Surrogate-model predictions

HfO2 in Pca21, Li on Hf's site next to Sr on Hf's site by ML-HSE06 hybrid DFT → binding energy (positive if they attract) (Li_Hf(-1) + Sr_Hf(-2) → Li_Hf–Sr_Hf(-3)) 0.79 eV
hexagonal GaN, C_i–Mg_Ga center by surrogate HSE06 hybrid DFT → binding energy (positive if they attract) (Mg_Ga(-1) + C_i(+1) → Mg_Ga–C_i(0)) 0.99 eV
4H-SiC in P63mc, no. 186, Ru_C–Be_Si center by ML-estimated HSE06 hybrid DFT → binding energy (positive if they attract) (Be_Si(-2) + Ru_C(0) → Be_Si–Ru_C(-2)) 1.69 eV